Estimated by a model fitted to DFT

| crystal | case | theory | remark | result |
|---|---|---|---|---|
| baddeleyite (ZrO2) | defect pair of K on the Zr site and a Na interstitial | estimated HSE06 | shallow levels aren't counted | trap level Et − Ev (2+/0) 0.87 eV |
| cassiterite (SnO2) | defect pair of In on the Sn site and Si on the Sn site | ML-estimated HSE06 | - | Eb (positive = bound) for (In_Sn–Si_Sn)⁰ from In_Sn⁰ + Si_Sn⁰ 0.72 eV |